Surrogate-model predictions

HfSiO4 (space group I41/amd), B at a site normally held by Hf and one Sn atom in place of a host Hf atom on neighbouring sites by ML-estimated HSE06 (remark: shallow levels aren't counted) → transition level for 0/-1 relative to the VBM 1.05 eV
HfZrO4 (space group Pc), nearest-neighbour configuration of one Y atom in place of a host Hf atom and one Fe atom in place of a host Hf atom, an ordered alloy by ML-predicted HSE06 → binding energy (Fermi level at mid-gap) -0.09 eV
YOF, Ca interstitial, q = +2, rhombohedral by ML-HSE06 → migration enthalpy 1.78 eV
wurtzite ZnO (space group P63mc), C on O's site next to interstitial Zn by estimated HSE06 → complex binding energy, C_O(-1) + Zn_i(+2) → C_O–Zn_i(+1) 2.03 eV
monoclinic HfO2, Mo_Hf substitutional defect paired with In at a site normally held by Hf at nearest-neighbour distance by surrogate HSE06 → fixed-charge binding energy for In_Hf(-1) + Mo_Hf(+2) → In_Hf–Mo_Hf(+1) 0.58 eV
Ga2O3 (space group C2/m), interstitial vanadium diffusion, β-phase, +2 charge state by ML-estimated HSE06 → migration barrier 0.88 eV
α-quartz SiO2, B at a site normally held by Si as a nearest neighbour of a single Sc atom replacing Si by surrogate HSE06 → complex binding energy with E_F at the valence band's top 1.3 eV
baddeleyite (ZrO2), Ga at a site normally held by Zr paired with the Cl_i defect at nearest-neighbour distance by ML-predicted HSE06 (remark: shallow levels aren't counted) → ε(+1/0) above the valence band maximum 1.14 eV
bromellite (BeO), complex of B at a Be site and substitutional Ta on the Be sublattice by estimated HSE06 → pair binding energy at total charge -2 2.19 eV
bixbyite Y2O3, O-site Te with an adjacent O vacancy with charge +2 by ML-r2SCAN → hopping barrier for long-range diffusion 2.46 eV
C-type Sc2O3, O monovacancy and Zn on the Sc sublattice side by side by ML-predicted HSE06 → binding energy (positive if they attract) (Fermi level at the conduction band's bottom) 0.81 eV
zinc-blende CdTe, O on Te's site next to P on Te's site by ML-predicted HSE06 (remark: shallow levels aren't counted) → E(+1/-1) − E_VBM 0.21 eV
c-BN, nearest-neighbour configuration of Be at a site normally held by B and interstitial Cu by ML-predicted HSE06 → binding energy with pair and constituents neutral 6.25 eV
zinc-blende InP, nearest-neighbor pair of niobium at an indium site and substitutional nitrogen on the phosphorus sublattice by surrogate HSE06 (remark: shallow levels aren't counted) → transition level for +2/+1 relative to the VBM 0.53 eV
AlN, He(i) [+2], wurtzite by estimated r2SCAN → hopping barrier for long-range diffusion 1.75 eV
bixbyite In2O3 (space group Ia-3), nearest-neighbour pair of one C atom in place of a host In atom and one Ca atom in place of a host In atom by ML-estimated HSE06 → binding energy (positive if they attract) (Fermi level at mid-gap) 0.97 eV